To the reader: each result here is what a machine-learned model estimates the named functional would give, not a calculation or measurement. Some random noise has been added.

The segregation energy (dopant energy at the best interface site minus that inside the semiconductor) for one C atom in an interstitial position at the interface of Ti2Ga3 (relaxed from COD 1522704) on Ge(111) (remark: an idealized interface), according to ML-estimated r2SCAN, is about -3.1 eV.
The table lists the ML-estimated HSE06 binding energy (neutral pair relative to its separate neutral parts, positive if bound) for germanium with Ba occupying one Ge site sitting right next to Zr occupying one Ge site as 2.35 eV.
The table lists the ML-estimated HSE06 trapping energy (energy released when the neutral cluster binds one more neutral interstitial) for the As3V complex in silicon with the Zn_i defect attached as 4.6 eV.
With exchange and correlation described by ML-estimated r2SCAN+rVV10, the interfacial work of separation (both surfaces relaxed, impurity retained by the one that binds it more strongly) for the Bi(0001)/PtSi(111) (MnP structure) stack with 12.0 atoms of H per square nanometre between the layers (remark: this method has passed no lab check, and failed one on pairs that react) is 0.39 J/m2.
ML-estimated r2SCAN | an extra O atom between lattice sites at the amorphous TiO2/Si(001) interface (remark: an idealized interface; a learned potential made the glass) | segregation energy (final minus initial energy as the dopant leaves the semiconductor interior for the best interface site) | -0.70 eV
This section concerns the interface between Na(110) and Ru-ended RuSi(111) (caesium chloride structure) containing F at 1.50 monolayer coverage (remark: not checked against measurements), whose work of adhesion (energy per area to part the interface into relaxed surfaces, leaving the impurity where the energy is lower) in ML-estimated r2SCAN is 0.76 J/m2.
[ML-estimated r2SCAN] The interfacial segregation energy (energy at the preferred interface site, taking the semiconductor interior as zero) for the Sn_Si substitutional defect at the junction of CuAl and Si(111) (remark: an idealized interface) is -0.4 eV.
The short answer is that the ML-estimated HSE06 pair stabilization energy (energy saved by combining two neutral defects into a neutral complex) for a complex of a vacancy and substitutional S at nearest-neighbour separation in germanium is about 2.3 eV.
ML-estimated HSE06 puts the interstitial binding energy (relative to the existing neutral cluster and a distant neutral interstitial, positive if bound) for Si containing an extra Nb atom between lattice sites attached to a single Sn2V defect at about 1.9 eV.
Here the binding energy (cost of moving the two defects far apart, all species neutral) for the nearest-neighbour configuration of Pd occupying one Sn site and the Zr interstitial in SnO2 is given by ML-estimated HSE06 as about 4.2 eV.
